formula; space group; method; remark; result
glassy Al0.54Y0.4Hf0.06O1.53; -; ML-r2SCAN+rVV10; a learned potential made the glass; ΔE_form -3.5 eV/atom
C12H14O3; P-1; ML-HSE; -; predicted E_gap 4.2 eV